Neural-network predictions (not first-principles results):

Calculations on Ni(111) on top of rock salt-structured KCl(110) with ML-r2SCAN+rVV10 with HSE06 band edges yield an electron barrier of 2.52 eV.

With an ML model of a dielectric-dependent hybrid + spin-orbit coupling, we obtain for β-AlIn0.25Ga0.75O3/β-Al1.5In0.25Ga0.25O3 on β-Al0.75Ga1.25O3(010) (remark: this method failed a lab check) a hole barrier from the first layer into the second of 0.13 eV.

With ML-r2SCAN, we obtain for Al5As4P in I4/m a bulk modulus of 85 GPa.

With ML-r2SCAN, we obtain for the interface between LaPt2 and c-BN(110) an interface energy of 3.32 J/m².

Calculations on I4/m Ti4O5(001) on C2/c ZrMo2O8(20-1) with ML-r2SCAN+rVV10 with HSE06 band edges (remark: this method failed a lab check) yield an electron barrier of 0.50 eV.

Calculations on monolayer WSi2N4 in contact with PdTe2 with ML-r2SCAN+rVV10 yield a unrelaxed work of separation of 0.27 J/m².

With ML-r2SCAN+rVV10, from the Fermi surface, we obtain for Zr2BSe in R-3m, no. 166 a mean plasma frequency of 4.40 eV.

With ML-r2SCAN+rVV10 with HSE06 band edges, we obtain for Os(0001) on top of scheelite-structured HfGeO4(112) an electron barrier of 2.92 eV.

Calculations on Al0.6875Ga0.3125Sb/MgS0.375Se0.4375Te0.1875 on InAs(001) with ML-HSE06 + spin-orbit coupling (remark: this method failed a lab check) yield a hole barrier from the first layer into the second of 1.83 eV.

With ML-r2SCAN+rVV10 and HSE06, we obtain for AgGaC4Cl6O6F in P1, no. 1 an electronic permittivity of 3.02.

Calculations on TiAl(101) on top of TaN-terminated ε-Fe2N-structured Ta2N(−12−11) with ML-r2SCAN+rVV10 (remark: this method failed a lab check) yield a work of separation of 3.80 J/m².

Calculations on C on P's site in BaP3 in C2/m with ML-r2SCAN+rVV10 with HSE06 band edges (remark: further charges may be stable) yield a transition level above valence band (0/-1) of 0.79 eV.

Calculations on the a-SiO2/a-HfO2 interface with Sc–Lu oxide interlayer (cation ratio 75:25) with ML-r2SCAN (remark: a learned potential made the glass; this method failed a lab check; the HfO2 is largely crystalline) yield a threshold shift of -0.145 V.

With ML-r2SCAN, we obtain for In14MnMg in P4/mmm, no. 123 a plasma frequency of 6.41 eV.

With ML-r2SCAN, we obtain for Sc8SiN7 in Pmmn, no. 59 a phonon-limited resistivity at 300 K of 31.1 μΩ cm.

With ML-r2SCAN+rVV10 with HSE06 band edges, we obtain for Mo(110) on top of rhombohedral oxyfluoride-structured YOF(0001) an electron barrier of 2.55 eV.